{"formula": "TiPdGe on Si(110), with segregated Ti", "xc": "ML-r2SCAN with HSE06 band edges", "remark": "this method failed a lab check", "φ_Bn [eV]": 0.39}